crystal & symmetry & functional & ⟨ε$_{2}$^inter⟩ (800–2500 nm) \\
\hline
tetragonal Ni$_{2}$InSn$_{3}$ & P4/mmm & ML-DFT (r2SCAN) & 49 \\
Y4AsSeTe2 & P2/m & ML-DFT (r2SCAN) & 13 \\
tetragonal Ta$_{9}$V$_{3}$Ga$_{4}$C$_{4}$N$_{6}$ & P4/mmm & ML-DFT (r2SCAN) & 42 \\
tetragonal La$_{2}$YNi$_{2}$ & P4/mbm & ML-DFT (r2SCAN) & 47 \\
BaRh3Pb6 & Cmcm & ML-DFT (r2SCAN) & 36 \\
tetragonal RbAgSnBi$_{2}$ & I4/mmm & ML-DFT (r2SCAN) & 22 \\
tetragonal ZnCu$_{5}$ & P4/mmm & ML-DFT (r2SCAN) & 7 \\
tetragonal KRu$_{2}$Cu$_{2}$ & I4/m & ML-DFT (r2SCAN) & 21 \\
Mg4Zr3Ga4AgO2 & I-42m & ML-DFT (r2SCAN) & 28 \\
hexagonal ScPd$_{4}$CuAl$_{2}$ & P6$_{3}$mc & ML-DFT (r2SCAN) & 30 \\
Ba2Mg6RhGa & R-3m & ML-DFT (r2SCAN) & 27 \\
orthorhombic Mg$_{5}$Zn$_{6}$ & Cmmm & ML-DFT (r2SCAN) & 47 \\
Ca3Ga2 & P4132 & ML-DFT (r2SCAN) & 33 \\
tetragonal Sc$_{2}$NiSb$_{2}$ & P$\bar{4}$m2 & ML-DFT (r2SCAN) & 17 \\
monoclinic Ru$_{4}$AsSi$_{3}$ & Pm & ML-DFT (r2SCAN) & 10 \\
SrEu2Sc2 & I4/mmm & ML-DFT (r2SCAN) & 31 \\
monoclinic Ag$_{6}$Te$_{2}$S & C2/m & ML-DFT (r2SCAN) & 4 \\
triclinic Y$_{2}$ScOC & P$\bar{1}$ & ML-DFT (r2SCAN) & 14 \\
rhombohedral Hf$_{9}$In$_{3}$Bi$_{7}$Se$_{14}$ & R3m & ML-DFT (r2SCAN) & 13 \\
tetragonal BaNiIn$_{3}$ & I4mm & ML-DFT (r2SCAN) & 33 \\
Fe2MnSr & I4mm & ML-DFT (r2SCAN) & 28 \\
YCuIn2 & Cmcm & ML-DFT (r2SCAN) & 31 \\
orthorhombic SrEu$_{2}$Al$_{5}$ & Immm & ML-DFT (r2SCAN) & 30 \\
Sc2Cu3In6 & P-62m & ML-DFT (r2SCAN) & 42 \\